The following values are all machine-learning estimates of the named functional's results, rather than calculations or measurements. Some random noise has been added.

With ML-predicted HSE06, the binding energy (drop in energy from two distant neutral defects to one neutral pair) for an extra Mn atom between lattice sites and the Li_i defect side by side in CaF2 (Fm-3m) is about 0.26 eV.
Question: For the nearest-neighbour pair of H occupying one Mo site and the O-on-Mo substitution in monolayer MoTe2, what is the pairing energy (isolated neutral defects minus neutral pair, positive if bound) in ML-predicted HSE06? Answer: 0.9 eV.
[ML-predicted HSE06] The neutral-pair binding energy (positive when the pair is more stable than its separate neutral parts) for H substituting for N as a nearest neighbour of Bi substituting for B in bulk hexagonal BN is 7.1 eV.
Density functional theory with ML-predicted HSE06 puts the binding energy (energy released when two neutral defects form a neutral pair) for a complex of one Fe atom in an interstitial position and a single Fe atom replacing Al at nearest-neighbour separation in zinc-blende AlAs at 1.3 eV.
At the ML-predicted HSE06 level, the pair binding energy for the nearest-neighbour pair of a single Mo atom replacing B and the H_N substitutional defect in bulk hexagonal BN (remark: all defects neutral) is 4.2 eV.
Going by ML-predicted HSE06, the binding energy (neutral pair relative to its separate neutral parts, positive if bound) for the first-neighbour pair formed by a vacant P site and a single Co interstitial in GaP should be 2.6 eV.
When a complex of Na at an interstitial site and substitutional B on the Y site at nearest-neighbour separation in Y2O3 (Ia-3) is treated with ML-predicted HSE06, the neutral binding energy (referenced to the two isolated neutral defects, positive if pairing is favoured) is about 2.7 eV.
ML-predicted HSE06 | rutile TiO2 containing the Li_i defect and Ga at a site normally held by Ti as nearest neighbours | binding energy (drop in energy from two distant neutral defects to one neutral pair) | 3.41 eV
In this work, the binding energy (cost of moving the two defects far apart, all species neutral) for a complex of the Be_In substitutional defect and a single Be atom replacing Ga at nearest-neighbour separation in InGaZnO4 at the ML-predicted HSE06 level is 0.48 eV.
In this work, the pair binding energy (energy of the isolated neutral defects minus that of the neutral pair) for interstitial Ti with a single Co interstitial as its nearest neighbour in zircon, ZrSiO4 at the ML-predicted HSE06 level is about 0.8 eV.
Q: What is the ML-predicted HSE06 neutral binding energy (referenced to the two isolated neutral defects, positive if pairing is favoured) for the Hf interstitial in the first coordination shell of substitutional P on the O site in Al2O3 (C2/m)? A: 4.9 eV.
In the ML-predicted HSE06 description of zinc-blende InP with a single vanadium interstitial sitting right next to Hf occupying one In site, the binding energy (drop in energy from two distant neutral defects to one neutral pair) is about 0.68 eV.
Density functional theory with ML-predicted HSE06 puts the defect-pair binding energy (all species neutral, positive for attraction) for Sb at a site normally held by O immediately neighbouring one As atom in place of a host O atom in La2O3 (P-3m1) at 0.42 eV.
Q: What is the ML-predicted HSE06 pair stabilization energy (energy saved by combining two neutral defects into a neutral complex) for the 1NN complex of Ti at an interstitial site with the Cl_i defect in In2O3 (Ia-3)? A: about 4.6 eV.
